# Learned estimates of DFT results for materials that may not exist

ML-r2SCAN+rVV10 with HSE06 band edges run on monolayer PtS2 on TaS2 (remark: this method failed a lab check) finished: electron barrier = 1.71 eV
ML-r2SCAN+rVV10 with HSE06 band edges run on monolayer PtS2 on Zn(10-10) (remark: this method failed a lab check) finished: electron barrier = 0.78 eV
ML-r2SCAN+rVV10 with HSE06 band edges run on NbSe2–monolayer MoSSe (S side down) interface (remark: this method failed a lab check) finished: electron barrier = 1.18 eV
ML-r2SCAN+rVV10 with HSE06 band edges run on Ir (111)–monolayer ZrNCl interface (remark: this method failed a lab check) finished: electron barrier = 0.53 eV
ML-r2SCAN+rVV10 with HSE06 band edges run on Sb (0001)–monolayer ZrS3 interface (remark: this method failed a lab check) finished: electron barrier = 0.13 eV
ML-r2SCAN+rVV10 with HSE06 band edges run on monolayer SnS on CoSi2(111) (remark: this method failed a lab check) finished: electron barrier = 1.32 eV
ML-r2SCAN+rVV10 with HSE06 band edges run on Ir (100)–monolayer ZrS3 interface (remark: this method failed a lab check) finished: electron barrier = 0.29 eV
ML-r2SCAN+rVV10 with HSE06 band edges run on NbSe2–monolayer WSe2 interface (remark: this method failed a lab check) finished: electron barrier = 1.85 eV
ML-r2SCAN+rVV10 with HSE06 band edges run on NbS2–monolayer HfSe2 interface (remark: this method failed a lab check) finished: electron barrier = 1.19 eV
ML-r2SCAN+rVV10 with HSE06 band edges run on Au (100)–monolayer WSe2 interface (remark: this method failed a lab check) finished: electron barrier = 0.93 eV
ML-r2SCAN+rVV10 with HSE06 band edges run on monolayer PtS2 on TiS2 (remark: this method failed a lab check) finished: electron barrier = 1.56 eV
ML-r2SCAN+rVV10 with HSE06 band edges run on monolayer GaTe on Ag(110) (remark: this method failed a lab check) finished: electron barrier = 0.39 eV
ML-r2SCAN+rVV10 with HSE06 band edges run on Hf (0001)–monolayer phosphorene interface (remark: this method failed a lab check) finished: electron barrier = 0.79 eV
ML-r2SCAN+rVV10 with HSE06 band edges run on NbC (100)–monolayer BiOBr interface (remark: this method failed a lab check) finished: electron barrier = -0.55 eV
ML-r2SCAN+rVV10 with HSE06 band edges run on Ti (0001)–monolayer ZrNCl interface (remark: this method failed a lab check) finished: electron barrier = -0.23 eV
ML-r2SCAN+rVV10 with HSE06 band edges run on monolayer WS2 on Cu(111) (remark: this method failed a lab check) finished: electron barrier = 0.56 eV